Surrogate-model predictions

Crystal; Method; Remark; Work of separation [J/m²]
P63/mmc ScTe(10-11) on Pm-3m HoRh(110); surrogate r2SCAN+rVV10; -; 1.87
InGaP2(100) [zincblende (110)] grown on Sr3As4(110); surrogate r2SCAN+rVV10; -; 0.87
Pm-3n Nb3Te(111) on Pnma Co2Si(001); surrogate r2SCAN+rVV10; -; 4.42
Ni(110) grown on AgBr(111); surrogate r2SCAN+rVV10; this method failed a lab check: work of separation; 1.65
OsAl2(110) grown on SrAgP(10-10); surrogate r2SCAN+rVV10; -; 1.4
TaB(010) grown on ZrSe3(001); surrogate r2SCAN+rVV10; this method failed a lab check: work of separation; 2.58
LaCd(100) grown on K(100); surrogate r2SCAN+rVV10; -; 0.73
LuMg(111) grown on SrAgP(10-10); surrogate r2SCAN+rVV10; this method failed a lab check: work of separation; 1.87
Na(110) on a MoO2(010) substrate; surrogate r2SCAN+rVV10; this method has passed no lab check, and failed one on pairs that react; 1.6
Cmce Ga(001) on P-3m1 Sb2Te(0001); surrogate r2SCAN+rVV10; -; 0.68
P63/mmc Tl(10-10) on P4/nbm BaAl2Te4(100); surrogate r2SCAN+rVV10; this method failed a lab check: work of separation; 0.32
MgB2(10-11) grown on KErS2(10-14); surrogate r2SCAN+rVV10; this method failed a lab check: work of separation; 0.94
TiSi2(111) (Fddd) grown on Bi2Te2Se(0001); surrogate r2SCAN+rVV10; this method failed a lab check: work of separation; 0.46
Ta2Te3(20-1) grown on trigonal La2O3(0001); surrogate r2SCAN+rVV10; this method failed a lab check: work of separation; 0.43
NbSe2(0001) grown on tetragonal YSi2(001); surrogate r2SCAN+rVV10; -; 0.64
Bi(0001) grown on Pd13Te3(111); surrogate r2SCAN+rVV10; -; 1.65